Surrogate-model predictions

1. GaSb (F-43m), Ar interstitial with charge 0, zinc-blende: ML-r2SCAN long-range migration barrier 0.89 eV
2. quartz-type GeO2, complex of the Mg-on-Ge substitution and a single Ba atom replacing Ge at nearest-neighbour separation: ML-predicted HSE06 stabilization energy of the pair in Ba_Ge(-1) + Mg_Ge(0) → Ba_Ge–Mg_Ge(-1) 2.74 eV
3. AlN, 0 state of Te_N with a neighbouring V_N, wurtzite: surrogate HSE06 long-range migration barrier 5.15 eV
4. HfO2 (Pca21), Bi migration by the interstitial mechanism, polar orthorhombic, charge +1: ML-HSE06 rate-limiting migration barrier 1.6 eV
5. CuAu-I ordered InGaAs2 (P-4m2), nearest-neighbor pair of a H_i interstitial and a Te atom occupying an As site, an ordered alloy: estimated HSE06 binding energy (positive if they attract) (Te_As(+1) + H_i(+1) + 2 e⁻ → Te_As–H_i(0)) -0.19 eV
6. α-Al2O3, nearest-neighbor pair of a Zn atom occupying an Al site and P on the O site: estimated HSE06 binding energy (positive if they attract) (P_O(+4) + Zn_Al(0) → P_O–Zn_Al(+4)) 3.45 eV
7. wurtzite BeO (P63mc), vacancy of O next to interstitial Ni: ML-estimated HSE06 binding energy (positive if they attract) (Fermi level at mid-gap) 2.03 eV
8. hexagonal GaN, I on N's site next to In on Ga's site: surrogate HSE06 (remark: shallow levels aren't counted) +2/0 level relative to the VBM 2.83 eV
9. In2O3, interstitially diffusing Ga in the +3 charge state, bixbyite: ML-HSE06 long-range migration barrier 1.01 eV
10. wurtzite ZnO, Ge_Zn-Zn_i pair: ML-predicted HSE06 (remark: shallow levels aren't counted) transition level above valence band (+4/+2) 1.16 eV
11. diamond cubic Si (Fd-3m), Pt_Si substitution paired with interstitial copper: ML-HSE06 (remark: shallow levels aren't counted) transition level for 0/-1 relative to the VBM 0.84 eV
12. 4H-SiC, substitutional C on the Si sublattice next to Sb at a C site: surrogate HSE06 association energy for C_Si(0) + Sb_C(+2) → C_Si–Sb_C(+2) 1.88 eV
13. rhombohedral LaAlO3, single W atom replacing Al directly beside the O vacancy: ML-predicted HSE06 binding energy associated with W_Al(+1) + v_O(+2) → W_Al–v_O(+3) 0.37 eV
14. ZrO2, W interstitial with charge +2, tetragonal: ML-HSE06 migration energy 2.24 eV
15. diamond-cubic Ge, complex of a single Be atom replacing Ge and an empty Ge lattice site at nearest-neighbour separation: estimated HSE06 (remark: shallow levels aren't counted) 0/-1 thermodynamic level (from VBM) 0.08 eV
16. YOF, +1 state of I_int, rhombohedral: ML-predicted r2SCAN migration barrier 1.28 eV
17. α-quartz SiO2, complex of phosphorus on the silicon site and an antimony atom occupying a silicon site: estimated HSE06 binding energy in the neutral charge state 3.61 eV
18. zinc-blende BN, complex of germanium in place of one boron atom and hafnium substituting for boron: ML-HSE06 Fermi-level-dependent binding energy at mid-gap -0.78 eV
19. diamond (C), Mn interstitial directly beside Si on the C sublattice: ML-HSE06 reaction energy gain for Si_C(0) + Mn_i(0) → Si_C–Mn_i(0) 0.61 eV
20. β-Ga2O3, nearest-neighbor pair of a Ge atom occupying a Ga site and As replacing a Ga atom: ML-HSE06 (remark: shallow levels aren't counted) E(+3/+1) − E_VBM 2.54 eV
21. sphalerite-type CdTe, Si on Te's site next to W on Cd's site: ML-estimated HSE06 binding energy of the complex formed via Si_Te(0) + W_Cd(+2) → Si_Te–W_Cd(+2) 0.59 eV
22. GaAs (F-43m), migration of interstitial Fe, zinc-blende, charge 0: ML-estimated HSE06 energy barrier for diffusion (excluding formation) 0.54 eV
23. cubic Sc2O3, Sr_Sc-N_i complex: ML-estimated HSE06 (remark: shallow levels aren't counted) position of the -1/-2 level above the VBM 2.98 eV
24. HfZrO4 (Pc), mobile interstitial Cu, q = 0, ordered ferroelectric: ML-predicted r2SCAN kinetic barrier to long-range diffusion 1.36 eV
25. GaP (F-43m), interstitial N atoms with charge -1, zinc-blende: ML-estimated r2SCAN migration energy 1.31 eV
26. rutile TiO2, 1NN complex of P occupying one O site with substitutional Be on the Ti site: ML-HSE06 complex binding energy, Be_Ti(-2) + P_O(+7) → Be_Ti–P_O(+5) 2.5 eV
27. beta-Si3N4, C on the N sublattice immediately neighbouring one Mn atom in an interstitial position: estimated HSE06 pair binding energy (C_N(0) + Mn_i(+2) → C_N–Mn_i(+2)) 1.83 eV
28. Si2N2O (Cmc21), V_N-Cu_i complex: ML-estimated HSE06 (remark: shallow levels aren't counted) charge transition level (+1/0) below the conduction band minimum 4.49 eV
29. 2H-MoS2 (P63/mmc), C in place of one S atom next to a K interstitial: ML-HSE06 (remark: shallow levels aren't counted) +1/0 transition level relative to the CBM (downward) 1.18 eV
30. Cu2O (Pn-3m), Mg_Cu-S_O complex: estimated HSE06 (remark: shallow levels aren't counted) thermodynamic charge transition level (0/-1) from the valence band 1.8 eV